Machine-learning estimates, not calculations

compound & symmetry & system & theory & migration barrier [eV] \\
\hline
ZrO2 & P21/c & Zn migration by the interstitial mechanism, monoclinic, charge +2 & ML-predicted HSE06 & 2.18 \\
3C-SiC & - & diffusion of the O_{Si}-V_{Si} complex, charge state 0 & ML-r²SCAN & 6.72 \\